Within ML-r²SCAN shifted to the HSE06 gap + SOC, SrRb2I2Cl2 (I4/mmm, #139) is found to have an Abbe number Vd of 28.9.
LaNiF5 (P-1, #2) was studied in ML-r²SCAN+U shifted to the HSE06 gap, where its Abbe number Vd equals 74.
Within ML-r²SCAN shifted to the HSE06 gap, Ti8Si16O47S (P1) is found to have an Abbe number Vd of 21.6.
Li6HCl2F3 (C2/m, #12) was studied in ML-r²SCAN+rVV10 shifted to the HSE06 gap, where its Abbe number Vd equals 46.9.
Within ML-r²SCAN+U shifted to the HSE06 gap, VTiAl2O6 (Cm, #8) is found to have an Abbe number Vd of 7.9.
PbLiCl3 (Pnma, #62) was studied in ML-r²SCAN+rVV10 shifted to the HSE06 gap, where its Abbe number Vd equals 25.7.
Within ML-r²SCAN shifted to the HSE06 gap, LaCa2SbO6 (Pc, #7) is found to have an Abbe number Vd of 45.4.
Within ML-r²SCAN+rVV10 shifted to the HSE06 gap, Cs3BiS3 (C2/m) is found to have an Abbe number Vd of 10.9.
Al4CoZnO8 (F-43m, #216) was studied in ML-r²SCAN shifted to the HSE06 gap, where its Abbe number Vd equals 59.2.
Within ML-r²SCAN+rVV10 shifted to the HSE06 gap, C20H32Ag2N6Te6P2 (P-1, #2) is found to have an Abbe number Vd of 7.8.
Within ML-r²SCAN shifted to the HSE06 gap, Ag2ZnLa3Cl4F9 (P-1, #2) is found to have an Abbe number Vd of 49.2.
Within ML-r²SCAN+U+rVV10 shifted to the HSE06 gap, ScCo2CsCl8 (C2/m, #12) is found to have an Abbe number Vd of 32.2.